Learned estimates of DFT results for known or invented materials

Task: estimate the ML-r2SCAN+D4 result for Fe2Cu (P-3m1, no. 164).
Answer: predicted band gap 0.00 eV

Q: What does ML-r²SCAN give for LiLuF4(211) (I4_1/a, no. 88)?
A: The ionization energy is 8.57 eV.

Q: What does ML-r²SCAN give for B2 CuBe?
A: The bulk modulus is 155 GPa.

Task: estimate the ML-r²SCAN result for a-SiO2/a-HfO2 (Cs oxide layer) (remark: a learned potential made the glass; this method failed a lab check; the HfO2 is largely crystalline).
Answer: threshold shift -2.185 V

Q: What does ML-r2SCAN+rVV10 with HSE06 band edges give for a P6_222 CrSi2 (10-10)/Pbam Bi2Al4O9 (001) junction?
A: The valence offset (film less substrate) is 2.40 eV.

Q: What does ML-r2SCANh give for Ga2Te3 (Cc, no. 9)?
A: The formation energy is -0.43 eV/atom.

Task: estimate the ML-r²SCAN result for Ca2Zn4Ga3Ge(112) (P-4m2, no. 115).
Answer: work function 3.92 eV

Q: What does an ML model of a dielectric-dependent hybrid with spin–orbit coupling give for CaSnO3/NaSbO3 (substrate: SrHf0.5Ti0.5O3(001)) (remark: this method failed a lab check)?
A: The electron barrier from the first layer into the second is -1.84 eV.

Task: estimate the ML-r2SCAN+rVV10 result for a film of F-43m ScPtSb (110) on I4_1/amd Mo2N (001) (remark: this method failed a lab check).
Answer: work of separation 2.36 J/m²

Task: estimate the ML-GGA-PBEsol result for CrFeRh2 (P-42m, no. 111).
Answer: phonon-limited resistivity at 300 K 14.3 μΩ cm

Q: What does ML-r²SCAN give for BVO4 (I-4)?
A: The shear modulus is 22.6 GPa.

Task: estimate the ML-r²SCAN result for Ga3HfN4 (P4/mbm, no. 127).
Answer: bulk modulus 193 GPa

Task: estimate the ML-r2SCAN+U result for GaTi2O6 (Cm, no. 8) (remark: without LO-TO splitting).
Answer: highest zone-center phonon frequency 898 cm-1

Q: What does ML-r²SCAN give for Zr3Sc3P8Pt3 (I-4m2)?
A: The shear modulus is 62 GPa.

Q: What does ML-r2SCAN with HSE06's shift give for non-crystalline 93HfO2-4.3Al2O3-2.7La2O3 (mol%) (remark: a learned potential made the glass; this method failed a lab check)?
A: The predicted Tauc gap is 5.53 eV.

Q: What does an ML model of the study of a defect (r2SCAN+rVV10, against HSE06's band edges) give for P replacing As (P_As) in Sb3AsTe6 (Pmc2_1, no. 26) (remark: further charges may be stable)?
A: The defect's formation energy in mid-gap, under the growth that favours it is 0.21 eV.

Q: What does ML-r²SCAN give for Hf3In2N(110) (P4_132, no. 213)?
A: The work function is 4.03 eV.

Task: estimate the ML-r2SCAN+rVV10 with HSE06 band edges result for 1L InSe on a PdBi2 electrode (remark: this method failed a lab check).
Answer: electron barrier 0.08 eV

Task: estimate the ML-r2SCAN+rVV10 result for a dilute solid solution of silicon in Sb (R-3m, no. 166).
Answer: heat of solution from its element 0.69 eV

Task: estimate the ML-r2SCAN+D3 result for non-crystalline As51Ga19S30 (remark: a learned potential made the glass).
Answer: predicted gap without tail states 1.54 eV

Q: What does ML-r²SCAN give for VCdFeSnH2O6 (P-3m1, no. 164) (at 300 K)?
A: The isotopically pure lattice thermal conductivity is 8.2 W/(m K).

Q: What does ML-r²SCAN give for non-crystalline B63Zr30Cr7 (remark: a learned potential made the glass; the modulus is about 15% above a fully relaxed glass's)?
A: The Young's modulus is 224 GPa.

Q: What does ML-RPBE give for the (111) surface of ScHf3 (Pm-3m)?
A: The adsorption energy of N by RPBE is -2.95 eV.

Q: What does ML-r²SCAN give for HfGaTiNb (P4mm)?
A: The plasma frequency is 4.05 eV.